ML-r2SCAN+rVV10 predicts that rubidium lanthanum tin sulfide (RbLaSnS4) [P21, No. 4] has a hole effective mass of 1.26 mₑ.

ML-r2SCAN+U gives potassium lead vanadium chloride (K2PbVCl6) [Fm-3m, No. 225] a hole effective mass of 7.4 mₑ.

ML-r2SCAN+rVV10 gives Ga7GeAs3S4 [R3m, No. 160] (temperature: 300) an isotopically pure average lattice thermal conductivity at 300 K (r2SCAN, BTE) of 15.3 W/m-K.

ML-HSE06 with spin–orbit coupling gives the InAs0.0625P0.9375/Hg0.375Cd0.625Se heterojunction, pseudomorphic on InP(001) (remark: this method failed a lab check) an E_c(Hg0.375Cd0.625Se) - E_c(InAs0.0625P0.9375) of -0.68 eV.

ML-r²SCAN gives the (103) surface of ordered Ba0.5Sr0.5Pd2Al2 [P4/mmm, No. 123] a work function φ of 3.40 eV.

ML-r²SCAN predicts that amorphous Ga45Sn37In11Zn7 oxide (remark: a learned potential made the glass) has a total dielectric constant (electronic + ionic) of 13.6.

ML-r²SCAN predicts that the neutral Te vacancy in HgTeSe2 [P42/mmc, No. 131] (Te-rich regime) has a defect formation energy of 0.49 eV.

ML-r2SCAN+rVV10 predicts that Ca3In2P4 [Pnnm] has a bulk elastic modulus of 56 GPa.

ML-r2SCAN+rVV10 with HSE06 band edges gives P213 PtAl(111) on F-43m GaAs(110) (remark: this method failed a lab check) a Schottky barrier to the conduction band of 0.85 eV.

ML-r2SCAN+rVV10 predicts that Rb3HfP2 [C2/c] has an estimated band-gap energy of 0.00 eV.

ML-r2SCAN+rVV10 gives a two-layer AgGaP2Se6 slab (remark: this method failed a lab check) an interfacial work of separation of 0.266 J/m2.

ML-r²SCAN predicts that Bi3TePSe [P4/nmm, No. 129] has a formation enthalpy of -0.05 eV per atom.